Compound & Functional & Remark & Result \\
\hline
amorphous SbTeSe (atomic ratio Sb:Te:Se = 39:23:38) & ML-DFT (r2SCAN) & a learned potential made the glass & DC dielectric constant 37.1 \\
tetragonal SrNb$_{4}$O$_{6}$(001)/trigonal titanium disulfide (0001) & ML-r2SCAN+rVV10 & this method failed a lab check & interfacial work of separation 1.42 J/m^2 \\